Rough figures, taken from calculations and perturbed at random

approximate HSE06 hybrid DFT predicts that diffusion of interstitial He in polar orthorhombic HfO2 (charge state 0) has a migration barrier height along [0 0 1] of 1.07 eV.

approximate HSE06 hybrid DFT predicts that N replacing O complexed with F replacing O in alpha-quartz SiO2 [P3_221] (remark: F_O–N_O(+1) has rearranged away from the named sites; F_O–N_O(0) has rearranged away from the named sites) has a (1+/0) thermodynamic transition level below the conduction band edge of 6.83 eV.

approximate HSE06 hybrid DFT predicts that N migration by the vacancy mechanism in Al2O3 [R-3c] (corundum, on O's site, paired with a vacancy of O, charge -1) (remark: At the highest saddle the closed shell isn't the lowest electronic state) has a migration barrier for 3D percolation of 5.36 eV.

approximate HSE06 hybrid DFT predicts that antisite C on the Si sublattice complexed with antisite C on the Si sublattice in 4H-SiC has an association energy ((C_{Si}-C_{Si})^1+ formed from C_{Si}^0 + C_{Si}^0 + h⁺, positive means attraction) of 0.11 eV.

approximate HSE06 hybrid DFT gives interstitial N complexed with B replacing Ga in Ga1 N1 an association energy ((B_{Ga}-N_{i})^1- formed from B_{Ga}^0 + N_{i}^1-, positive means attraction) of 1.81 eV.

approximate HSE06 hybrid DFT gives Sc on Zr's site next to Ti on Zr's site in monoclinic ZrO2 [P21/c] a (1−/2−) thermodynamic transition level above the valence band edge of 3.92 eV.